Output of a DFT surrogate for real and hypothetical materials (not first-principles results):

[ML-DFT-HSE06] AlAsSe (Pnma), (001) surface, from the bulk band edges: valence band maximum below the vacuum level = 5.67 eV
[ML-r2SCAN on a learned potential's paths] CaLa2YSiGe (P3m1), Ge interstitial migration, path: the easiest: migration energy = 0.92 eV
[ML-r2SCAN+rVV10] amorphous W59Si25Nb8La8 oxide (remark: a learned potential made the glass): formation energy per atom = -2.52 eV/atom
[ML-DFT-r2SCAN] Dy2MoO6 (C2/c), (221) surface (remark: 4f levels left out): valence band maximum below the vacuum level = 6.49 eV
[ML-r2SCAN+U+rVV10] PbCl2·4H2O (P2_1/c): effective hole mass = 2.36 m₀
[ML-r2SCAN+rVV10] amorphous Ta69B15Si11Ti5 oxide (remark: a learned potential made the glass): elastic modulus = 82 GPa
[ML-DFT-r2SCAN] AgAlTi3O8 (Cm): directionally averaged lattice thermal conductivity κ_l at 300 K for a monoisotopic composition (Peierls–Boltzmann equation, r2SCAN) = 3.15 W/m·K
[ML-DFT-r2SCAN] RhAuBi2 (P-3m1): compression modulus = 99 GPa
[ML-DFT-r2SCAN] Os3Ta3C (Fd-3m): compression modulus = 321 GPa
[ML-DFT-r2SCAN] Ca2ZnF6 (P42/mnm): conduction-band effective mass = 0.61 m₀
[ML-DFT-r2SCAN] ZrWO5 (P-1): high-frequency dielectric constant = 4.83
[ML-r2SCAN+rVV10] C10H18SbF3NO3PSe (P-1): estimated bandgap energy = 3.77 eV